Machine-learning estimates, not calculations

At the ML-DFT-HSE06 level, Ta migration by the interstitial mechanism in HfSiO4 (I41/amd) (zircon-type, charge +3) shows a migration barrier of 0.72 eV.